compound & symmetry & method & remark & result \\
\hline
ordered Mg$_{0.5}$Zn$_{0.5}$O(001) & I4$_{1}$/amd, tetragonal & ML-RPBE & - & RPBE E$_{ad}$(CO) -0.2 eV \\
Cd (10$\bar{1}$0)–ML BiOI interface & - & ML-r2SCAN+rVV10 & - & unrelaxed interfacial cleavage energy 0.3 J/m2 \\
junction between PbTiO$_{3}$ and Ca$_{0.5}$Ba$_{0.5}$SnO$_{3}$ grown on BaSnO$_{3}$(001) & - & an ML model of a dielectric-dependent hybrid+SOC & this method failed a lab check & E$_{v}$(PbTiO$_{3}$) - E$_{v}$(Ba$_{0.5}$Ca$_{0.5}$SnO$_{3}$) 1.6 eV \\
BaOs on amorphous ZrO2 & - & ML-DFT (r2SCAN) & a learned potential made the glass & work of separation with slabs frozen at the interface geometry 2.3 J/m2 \\